## K₅Be₂Cd₁₂P₂N₉ (space group P1̄, #2)
ML-r²SCAN+rVV10 results
bulk modulus: 57 GPa